{"formula": "RaSi2S5", "sg": "Fd-3m", "case": "V_{S}×, S-rich conditions", "xc": "ML-DFT (r2SCAN)", "defect formation energy [eV]": 2.37}
{"formula": "Ba5CuTcAs7", "sg": "P2_1", "xc": "ML-HSE06 with spin-orbit coupling", "estimated band gap [eV]": 0.29}